Estimates for ideal, clean interfaces

Calculations on GaSb (110)/cubic SrZrO$_{3}$ (110) with ML-estimated r2SCAN+rVV10 yield a work of separation of 1.3 J/m². With ML-estimated r2SCAN+rVV10, we obtain for Pm-3n V3Ge(100) on P42/mnm MoO2(100) a work of separation of 3.2 J/m². With ML-estimated r2SCAN+rVV10, we obtain for P4/mmm FePt(101) on R-3m RbHoSe2(10-14) (remark: this method failed a lab check: work of separation) a work of separation of 1.3 J/m². Calculations on Pm-3n Mo3Si(111) on C2/m NbAs2(20-1) with ML-estimated r2SCAN+rVV10 yield a work of separation of 3.3 J/m². Calculations on Fm-3m Co2MnGe(110) on P42/mnm MgH2(110) with ML-estimated r2SCAN+rVV10 (remark: this method failed a lab check: work of separation) yield a work of separation of 1.5 J/m². Calculations on Nb (110)/NdTe (100) with ML-estimated r2SCAN+rVV10 yield a work of separation of 2 J/m². With ML-estimated r2SCAN+rVV10, we obtain for Pbcn Mo2C(101) on I4/mmm Hf3Te2(001) a work of separation of 1.5 J/m². Calculations on β-W (100)/InSe (0001) [P$\bar{6}$m2] with ML-estimated r2SCAN+rVV10 (remark: this method failed a lab check: work of separation) yield a work of separation of 2 J/m².